formula  symmetry  functional  result
Y$_{2}$ZnSnGe  Pmmn  ML-r²SCAN  Drude plasma energy ħΩ_p 2.2 eV
Ti$_{7}$O$_{12}$(11-1) surface  P-1  ML-r²SCAN  E$_{ads}$ of H$_{2}$O (r2SCAN) -0.9 eV